Estimates, from a fitted model

Columns: ML-estimated melting point [K]; ML-estimated thermal conductivity [W m⁻¹ K⁻¹]; ML-estimated coefficient of linear thermal expansion [10⁻⁶/K]
Sm2Ge2O7 1800, 2.6, 6.7
CrGdCs3I3Cl6 930, 0.48, 29
ReTe4 1200, 2.5, 14
K4O6 740, 1.7, 35
MgAl2CdS5 1400, 1.9, 9
Sn8Mo3 1300, 4.4, 12
B8H6Se2 570, 6.1, 21
NaDyTe2 1600, 1.7, 19